Within ML-r2SCAN with hybrid band edges, Ga2Si2O7 on 1L-MoS2 (remark: a learned potential made the glass; this method failed a lab check) is found to have an electron barrier of 1.26 eV.
CaxMg1−xO (x = 0.7) on 1L-WSe2 was studied in ML-r2SCAN with hybrid band edges (remark: a learned potential made the glass; this method failed a lab check), where its electron barrier equals 2.59 eV.
Within ML-r2SCAN with hybrid band edges, Si0.7Sr0.3O1.7 on InP (remark: a learned potential made the glass; this method failed a lab check) is found to have an electron barrier of 3.53 eV.
Within ML-r2SCAN with hybrid band edges, Ta0.6Y0.4O2.1 on 1L-MoTe2 (remark: a learned potential made the glass; this method failed a lab check) is found to have an electron barrier of 1.31 eV.